Machine-learning estimates, not calculations

4H-SiC (P63mc), first-neighbour pair formed by Pt occupying one Si site and a single N atom replacing C
functional: surrogate HSE06
binding energy of the +1 complex: 0.61 eV

monoclinic HfO2 (P21/c), F at an interstitial site next to a single Nb atom replacing Hf
functional: ML-predicted HSE06
charge-conserving binding energy for Nb_Hf(-1) + F_i(-1) → Nb_Hf–F_i(-2): -0.03 eV

β-Ga2O3, 1NN complex of interstitial Cu with an interstitial H atom
functional: ML-estimated HSE06
binding energy (positive if they attract) (between neutral defects): 1.01 eV

bulk 2H-MoS2, Ag on Mo's site next to Si on Mo's site
functional: ML-estimated HSE06
energy gain upon Ag_Mo(0) + Si_Mo(0) → Ag_Mo–Si_Mo(0): 0.72 eV

hexagonal GaN, C on Ga's site next to Ca on Ga's site
functional: ML-estimated HSE06
stabilization energy of the pair in C_Ga(+1) + Ca_Ga(-1) → C_Ga–Ca_Ga(0): 1.17 eV

zinc-blende GaP, V_Ga-O_i complex
functional: surrogate HSE06
charge-conserving binding energy for v_Ga(0) + O_i(0) → v_Ga–O_i(0): 1.19 eV

zinc-blende InP (F-43m), extra, interstitial Ni atom beside Re at an In site
functional: ML-predicted HSE06
binding energy of the +2 complex: 0.16 eV

alpha-Ge, S occupying one Ge site in the first coordination shell of one Ge atom in an interstitial position
functional: surrogate HSE06
equilibrium binding energy at the conduction band's bottom: 1.35 eV

wurtzite ZnO, In on Zn's site next to Mg on Zn's site
functional: surrogate HSE06
neutral binding energy: -0.01 eV

diamond, nearest-neighbor pair of tellurium in place of one carbon atom and nitrogen at a carbon site
functional: estimated HSE06
binding energy of the 0 complex: 2.58 eV

beta-Si3N4, nitrogen vacancy next to an extra, interstitial lithium atom
functional: ML-HSE06
energy released by the reaction v_N(-2) + Li_i(+1) → v_N–Li_i(-1): 3.2 eV

hexagonal La2O3, Ge on La's site next to Na on La's site
functional: ML-estimated HSE06
binding energy for E_F pinned at the conduction band's bottom: -0.48 eV

zinc-blende SiGe, nearest-neighbor pair of a vacancy on the germanium site and manganese substituting for silicon, an ordered alloy
functional: estimated HSE06
charge-conserving binding energy for Mn_Si(-1) + v_Ge(-2) → Mn_Si–v_Ge(-3): 1.42 eV

c-BN, single Cu atom replacing B immediately neighbouring Sc substituting for B
functional: ML-predicted HSE06
binding energy (positive if they attract) (between neutral defects): 0.61 eV

wurtzite BeO, interstitial O with S substituting for O as its nearest neighbour
functional: estimated HSE06
binding energy of the -2 complex: 1.09 eV

alpha-Al2O3, Lu_Al-Si_O complex
functional: ML-predicted HSE06
energy lowering upon pairing, Lu_Al(0) + Si_O(+1) → Lu_Al–Si_O(+1): 0.74 eV

InGaZnO4 (P2/m), P-on-Ga substitution and Li on the Zn sublattice on neighbouring sites, an ordered alloy
functional: ML-HSE06
binding energy for E_F pinned at the conduction band's bottom: 0.73 eV

zircon-type ZrSiO4, nearest-neighbour configuration of Ag on the Zr sublattice and the Al_Zr substitutional defect
functional: ML-HSE06
binding energy for all-neutral constituents: 0.9 eV

wurtzite AlN, extra Cr atom between lattice sites adjacent to one Te atom in place of a host N atom
functional: surrogate HSE06
pair binding energy at total charge +4: -1.09 eV

diamond cubic Si (Fd-3m), interstitial Si next to interstitial vanadium (V, which isn't a vacancy)
functional: ML-predicted HSE06 hybrid DFT
E_b (positive = bound) for Fermi level at the valence band maximum: 0.51 eV

HfSiO4 (I41/amd), vacancy on the oxygen site beside lutetium at a hafnium site
functional: ML-predicted HSE06
binding energy (positive if they attract) (Fermi level at the conduction band's bottom): -1.15 eV

bixbyite In2O3, empty In lattice site immediately neighbouring one O atom in place of a host In atom
functional: surrogate HSE06
neutral binding energy: 1.71 eV

HfZrO4 (Pc), Sr occupying one Hf site immediately neighbouring Ag at a site normally held by Zr, an ordered alloy
functional: estimated HSE06
neutral-state association energy: 1.06 eV

rhombohedral perovskite LaAlO3, Lu at an Al site next to the O vacancy
functional: ML-predicted HSE06
binding energy (positive if they attract) (Lu_Al(0) + v_O(+1) → Lu_Al–v_O(+1)): 0.42 eV

cubic Y2O3 (Ia-3), Ca_Y-Li_Y complex
functional: estimated HSE06
pair binding energy for a Fermi level at mid-gap: -0.39 eV

In0.5Ga0.5As, with In and Ga in alternate (001) planes (the real alloy is mostly random), Nb at a site normally held by Ga in the first coordination shell of O at an interstitial site
functional: surrogate HSE06
binding energy (Fermi level at the valence band's top): 0.29 eV

baddeleyite (ZrO2), La on Zr's site next to interstitial O
functional: ML-predicted HSE06
binding energy evaluated at mid-gap: 0.24 eV

zinc-blende GaAs, nearest-neighbour configuration of Mn substituting for Ga and Sc occupying one Ga site
functional: surrogate HSE06
defect-pair binding energy for Mn_Ga(0) + Sc_Ga(0) → Mn_Ga–Sc_Ga(0): 0.09 eV

zinc-blende ZnSe, nitrogen interstitial beside cadmium replacing a zinc atom
functional: ML-HSE06
binding energy when E_F lies at the conduction band's bottom: 0.13 eV

α-quartz SiO2, Al on Si's site next to interstitial Fe
functional: ML-predicted HSE06
energy released by the reaction Al_Si(-1) + Fe_i(+1) → Al_Si–Fe_i(0): 1.38 eV